Machine-learning estimates, not calculations

| Formula | Space group | Case | Method | Remark | Result |
|---|---|---|---|---|---|
| zinc-blende CdTe | - | Mg_Cd substitutional defect paired with a vacant Cd site at nearest-neighbour distance | surrogate HSE06 | shallow levels aren't counted | transition level above valence band (0/-2) 0.61 eV |
| monoclinic Ga2O3 | - | nearest-neighbor pair of scandium replacing a gallium atom and antimony on the gallium site | ML-HSE06 | shallow levels aren't counted | transition level above valence band (+2/0) 3.37 eV |
| monoclinic HfO2 | P21/c | Re_Hf-K_i pair | surrogate HSE06 | shallow levels aren't counted | -1/-2 charge-state transition energy above the VBM 5.39 eV |
| diamond | - | Fe_i defect and a single O atom replacing C side by side | estimated HSE06 | shallow levels aren't counted | energy of the +2/+1 transition above the valence band top 0.44 eV |
| 2H-WSe2 | - | Sc on W's site next to Ti on W's site | surrogate HSE06 | shallow levels aren't counted | transition level above valence band (+1/0) 0.01 eV |
| rhombohedral LaAlO3 | - | Re_Al-Fe_i pair | surrogate HSE06 | shallow levels aren't counted | energy of the +5/+4 transition above the valence band top 1.68 eV |
| rutile SnO2 | P42/mnm | Na_Sn-Zn_Sn complex | ML-HSE06 | shallow levels aren't counted | E(-3/-4) − E_VBM 2.33 eV |
| w-AlN | - | 1NN complex of the As_Al substitutional defect with the Sb_Al substitutional defect | surrogate HSE06 | shallow levels aren't counted | transition level above valence band (+1/0) 3.45 eV |
| cubic GaAs | - | Fe atom at an interstitial site next to a Ni interstitial | ML-estimated HSE06 | shallow levels aren't counted | ε(+1/0) referenced to the valence band edge 0.75 eV |
| θ-Al2O3 | - | As on O's site next to C on O's site | ML-predicted HSE06 | shallow levels aren't counted | transition level above valence band (0/-1) 3.7 eV |
| cubic Sc2O3 | Ia-3 | Li atom at an interstitial site beside Si replacing an O atom | ML-estimated HSE06 | shallow levels aren't counted | transition level above valence band (+1/0) 3.41 eV |
| hexagonal La2O3 | - | nearest-neighbor pair of P replacing an O atom and C at an O site | ML-HSE06 | shallow levels aren't counted | -1/-3 charge-state transition energy above the VBM 4.21 eV |